These calculated values have been blurred a little, so none is exact

When the nearest-neighbour configuration of Si occupying one Al site and C substituting for N in wurtzite AlN is calculated with approximate HSE06, the fixed-charge binding energy for C_N(0) + Si_Al(+1) → C_N–Si_Al(+1) is 0.62 eV.
We ran approximate HSE06 on Be on In's site next to S on P's site in zinc-blende InP and found that its binding energy at E_F = mid-gap is 0.43 eV.
When C on Al's site next to Ca on Al's site in α-Al2O3 is calculated with approximate HSE06, the pair binding energy at total charge +3 is 1.19 eV.
When N occupying one Si site with Se substituting for Si as its nearest neighbour in c-Si is calculated with approximate HSE06, the binding energy (positive if they attract) (between neutral defects) is 2.49 eV.
We ran approximate HSE06 on the B_Si-Ge_Si complex in 4H-SiC and found that its fixed-charge binding energy (q = 0) is 0.4 eV.
We ran approximate HSE06 on a Nb_Zr substitution paired with Y in place of one Zr atom in monoclinic ZrO2 and found that its association energy for Nb_Zr(0) + Y_Zr(-1) → Nb_Zr–Y_Zr(-1) is 0.41 eV.
When the 1NN complex of the S-on-O substitution with the Lu_Hf substitutional defect in baddeleyite-type HfO2 is calculated with approximate HSE06 (remark: a level of Lu_Hf–S_O may be missing), the binding energy, neutral complex from neutral partners is 1.74 eV.
When N on O's site next to Si on Hf's site in HfZrO4 (space group Pc) (an ordered alloy) is calculated with approximate HSE06, the association energy for N_O(+2) + Si_Hf(0) → N_O–Si_Hf(+2) is 2.01 eV.
When a single Hf atom replacing Si in the first coordination shell of the C-on-O substitution in α-quartz SiO2 is calculated with approximate HSE06 (remark: C_O–Hf_Si(-2) has rearranged away from the named sites), the fixed-charge binding energy (q = -2) is 1.42 eV.
When one Mg atom in place of a host Ga atom as a nearest neighbour of the Be interstitial in wurtzite GaN is calculated with approximate HSE06, the Fermi-level-dependent binding energy at mid-gap is 0.94 eV.
We ran approximate HSE06 on interstitial H next to interstitial O in germanium (remark: at or just beyond a band edge in HSE06) and found that its transition level below conduction band (+1/-1) is 0.08 eV.
We ran approximate HSE06 on a vacancy of Ga next to interstitial H in β-Ga2O3 (remark: v_Ga–H_i(+2) can rearrange into a lower defect; the host may rearrange around v_Ga–H_i(+2); v_Ga–H_i can rearrange into a lower defect; v_Ga(+1) can rearrange into a lower defect; the host may rearrange around v_Ga(+1); v_Ga can rearrange into a lower defect) and found that its binding energy associated with v_Ga(+1) + H_i(+1) → v_Ga–H_i(+2) is 0.75 eV.